Within ML-r2SCAN, barium hydride chloride (BaHCl) in P4/nmm, #129 (at 300 K) is found to have an isotopically pure lattice thermal conductivity of 3.6 W/(m K). Within ML-r²SCAN+rVV10, Cr2VTe2Se4 in P3m1 is found to have an estimated band gap of 0.00 eV. Within ML-r²SCAN+rVV10, CdEu2As2 in P-6m2, #187 is found to have an estimated band gap of 0.00 eV. the UNa6O6 (01-12) surface in R-3, #148 was studied in ML-r2SCAN, where its surface energy equals 0.60 J/m². Within ML-r²SCAN+rVV10, Ge0.56W0.3B0.14OxNy glass (N/(N+O) = 0.18) (remark: a learned potential made the glass) is found to have a formation energy of -1.72 eV/atom. Al0.7Hf0.3O1.65/monolayer WS2 was studied in ML-r²SCAN with hybrid band edges (remark: a learned potential made the glass; this method failed a lab check), where its electron barrier equals 1.95 eV. Within ML-HSE06, a vacancy on the Si sublattice (V_Si) in YSiTe3 in P-31m, #162 (remark: further charges may be stable) is found to have a transition level above valence band (+1/0) of 0.51 eV. In8Ba16O5 in R-3, #148 was studied in ML-r²SCAN+rVV10, where its shear modulus equals 16.2 GPa. Ca0.8Al0.2O1.1/Si was studied in ML-r²SCAN with hybrid band edges (remark: a learned potential made the glass; this method failed a lab check), where its electron barrier equals 1.42 eV. Na2(SH)I in P21/m was studied in ML-r²SCAN+rVV10, where its estimated band gap equals 4.05 eV. Within ML-HSE06, Zn4AlLi6GeN7 in P-1, #2 is found to have an estimated band gap of 2.85 eV. La2AgSi2 in C2/m was studied in ML-r2SCAN, where its plasma frequency equals 1.85 eV. Within ML-r2SCAN, the La2Sb–H-terminated diamond (100) interface is found to have an interface energy of 0.87 J/m². Within ML-r²SCAN+rVV10, bilayer NbIrBr4 (remark: this method failed a lab check) is found to have a work of separation of 0.242 J/m². Ge at the P position (Ge_P) in iridium diphosphide (IrP2) in P21/c, #14 was studied in ML-r²SCAN with HSE06 band edges (remark: further charges may be stable), where its transition level above valence band (0/-1) equals 0.00 eV. Bi at the N position (Bi_N) in gallium(III) nitride (GaN) in F-43m, #216 was studied in ML-HSE06 (remark: further charges may be stable), where its transition level above valence band (0/-1) equals 2.93 eV. the Mo3S4–Ge (110) interface was studied in ML-r²SCAN with HSE06 band edges (remark: this method failed a lab check), where its electron barrier equals 0.49 eV. Within ML-r2SCAN, Eu5SiSn2H in P1, #1 is found to have an estimated band gap of 0.00 eV. Within ML-r2SCAN, BiInP2 in Pmc21, #26 is found to have a bulk modulus of 48.0 GPa. A dilute Zr solute in Al in Pm-3n was studied in ML-r2SCAN, where its heat of solution from its element equals -1.28 eV. Within ML-r2SCAN, AlCuSrP2 in Cmme, #67 is found to have a hole mass of 0.50 m_e. A neutral vacancy on the C sublattice (V_C) in KGdC2O6 in Pmc21, #26 (C-rich) was studied in ML-r2SCAN, where its formation energy equals 6.67 eV. Within ML-r²SCAN+rVV10, C20H24As2Br2O4S4 in P-1, #2 is found to have an electron effective mass of 4.5 electron masses. Ge50Te25Se18Si7 glass was studied in ML-r²SCAN+D3 (remark: a learned potential made the glass), where its estimated gap without tail states equals 1.16 eV.